Estimates for ideal, clean interfaces

estimated r2SCAN+rVV10 predicts that CaO(001) covered by Cu(001) (remark: this method failed a lab check: a work of adhesion's change between two substrates) has a work of separation of 0.9 J/m2.
estimated r2SCAN+rVV10 predicts that YZn(110) on Pd2Ge(10-10) has a work of separation of 3.2 J/m2.
estimated r2SCAN+rVV10 predicts that BaS(100) on ZrS2(0001) has a work of separation of 0.4 J/m2.
estimated r2SCAN+rVV10 gives HfSi2(101) covered by In(101) (remark: this method has passed no lab check, and failed one on pairs that react) a work of separation of 1.5 J/m2.
estimated r2SCAN+rVV10 predicts that Ti2N(110) on hexagonal Si3N4(11-20) (remark: this method failed a lab check: work of separation) has a work of separation of 2.9 J/m2.
estimated r2SCAN+rVV10 gives TiC(110) covered by Pd(111) (remark: this method has passed no lab check, and failed one on pairs that react) a work of separation of 4.4 J/m2.
estimated r2SCAN+rVV10 predicts that I41/amd BaCu2O2(001) on P4mm PbTiO3(100) has a work of separation of 2.5 J/m2.
estimated r2SCAN+rVV10 predicts that SrMoO4(001) on RbLaO2(10-14) has a work of separation of 0.7 J/m2.
estimated r2SCAN+rVV10 gives R-3m NaYS2(0001) on R-3m NaHoS2(10-11) a work of separation of 0.7 J/m2.
estimated r2SCAN+rVV10 predicts that Hf(0001) on MgTiO3(10−14) (ilmenite structure) (remark: this method failed a lab check: a work of adhesion's change between two substrates) has a work of separation of 2.2 J/m2.
estimated r2SCAN+rVV10 gives Ca(111) on SrWO4(112) (remark: this method failed a lab check: work of separation) a work of separation of 1.2 J/m2.
estimated r2SCAN+rVV10 gives P-43m Cu3NbS4(110) on Pcca BiGaO3(001) a work of separation of 0.7 J/m2.
estimated r2SCAN+rVV10 predicts that SrSn(001) on Ni3C(01-12) has a work of separation of 2.5 J/m2.
estimated r2SCAN+rVV10 predicts that Co2Si(101) on Rb2HgO2(101) (remark: this method failed a lab check: work of separation) has a work of separation of 0.5 J/m2.
estimated r2SCAN+rVV10 predicts that VB(010) on PrPt2(110) has a work of separation of 4 J/m2.
estimated r2SCAN+rVV10 gives CrO2(100) on MgO(100) (remark: this method failed a lab check: work of separation) a work of separation of 1.2 J/m2.
estimated r2SCAN+rVV10 predicts that Ba2TiSi2O8(100) on BaCO3(100) has a work of separation of 1.1 J/m2.
estimated r2SCAN+rVV10 gives Nb2AlC(10-10) on Tc(10-10) a work of separation of 3.3 J/m2.
estimated r2SCAN+rVV10 predicts that Ta-ended tungsten carbide-structured TaN(10−12) covered by Ca(001) (remark: this method has passed no lab check, and failed one on pairs that react) has a work of separation of 2.3 J/m2.
estimated r2SCAN+rVV10 predicts that PtCoO2(0001) on Cs2GeF6(111) (remark: this method failed a lab check: work of separation) has a work of separation of 0.4 J/m2.
estimated r2SCAN+rVV10 predicts that Pd7Se2(10-1) on Mo2B(101) has a work of separation of 4.2 J/m2.
estimated r2SCAN+rVV10 gives K(110) on ZrSi2(021) a work of separation of 1 J/m2.
estimated r2SCAN+rVV10 gives BiOCl(001) covered by Cu3Au(111) (remark: this method failed a lab check: a work of adhesion's change between two substrates) a work of separation of 0.5 J/m2.
estimated r2SCAN+rVV10 predicts that Be(10-11) on HoTe(100) has a work of separation of 1.6 J/m2.